Machine-learning estimates for real and hypothetical materials:

crystal & functional & remark & hole injection barrier [eV] \\
\hline
PtBi on AlGaAs2(110) & ML-r2SCAN with HSE06 band edges & this method failed a lab check & 0.69 \\